Estimates for ideal, clean interfaces

Formula, Method, Remark, Work of separation [J/m²]
rhombohedral PdCoO2 (01-15)/tetragonal Ta4N5 (100) stack, ML-r²SCAN+rVV10, -, 3.12
tetragonal Ta2Se (001)/tetragonal MgGeAs2 (110) stack, ML-r²SCAN+rVV10, this method failed a lab check: work of separation, 0.32
hexagonal Hf (0001)/hexagonal YGa2 (0001) stack, ML-r²SCAN+rVV10, -, 3.41
cubic V3Si (100)/cubic NdTe (100) stack, ML-r²SCAN+rVV10, -, 2.58
hexagonal Sc5Ge3 (0001)/hexagonal Be (0001) stack, ML-r²SCAN+rVV10, -, 2.16
orthorhombic Ta3S2 (010)/cubic NbRh3 (110) stack, ML-r²SCAN+rVV10, -, 1.9
I4/mcm Hf2Ge(101) on P6222 CrSi2(10-10), ML-r²SCAN+rVV10, this method failed a lab check: work of separation, 4.25
orthorhombic CuSe2 (010)/cubic ThGe (100) stack, ML-r²SCAN+rVV10, -, 1.61
Im-3m Ta(100) on Pm-3m RbGeI3(110), ML-r²SCAN+rVV10, this method failed a lab check: work of separation, 2.25
cubic ScPd3 (100)/cubic FeSi (100) stack, ML-r²SCAN+rVV10, this method failed a lab check: work of separation, 3.57
hexagonal Co (10-10)/trigonal Ta2N (10-10) stack, ML-r²SCAN+rVV10, -, 4.01
tetragonal TiGa3 (001)/orthorhombic Bi2GeO5 (110) stack, ML-r²SCAN+rVV10, this method failed a lab check: work of separation, 1.98
cubic Co2FeSi (110)/hexagonal TaB2 (0001) stack, ML-r²SCAN+rVV10, -, 4.91
cubic TiTc (111)/cubic CaF2 (111) stack, ML-r²SCAN+rVV10, this method failed a lab check: work of separation, 0.69
Fm-3m KF(100) on P42/nmc HfO2(100), ML-r²SCAN+rVV10, -, 0.83
tetragonal ZrAl3 (001)/cubic Ca (111) stack, ML-r²SCAN+rVV10, -, 1.84
Pm-3m HoHg(110) on R-3m RbTbSe2(10-14), ML-r²SCAN+rVV10, this method failed a lab check: work of separation, 1.04
Ce(111) on Ta2O5(100) (B-type pentoxide structure), ML-r²SCAN+rVV10, this method failed a lab check: a work of adhesion's change between two substrates, 1.98
tetragonal TiAl (001)/hexagonal Y5Ge3 (0001) stack, ML-r²SCAN+rVV10, -, 2.95
P4/mbm V3B2(201) on I-42d SiO2(100), ML-r²SCAN+rVV10, this method failed a lab check: work of separation, 2.61
monoclinic La2Si2O7 (001)/tetragonal CdSiAs2 (110) stack, ML-r²SCAN+rVV10, -, 0.85
Rh (111) coating on LaGaO3 (120), ML-r²SCAN+rVV10, this method failed a lab check: a work of adhesion's change between two substrates, 1.74
Pbcn Rh2O3(100) on Pmc21 ScAlN2(010) [wurtzite (10-10)], ML-r²SCAN+rVV10, -, 2.82
cubic Li (100)/tetragonal Mn3Ga (001) stack, ML-r²SCAN+rVV10, -, 1.96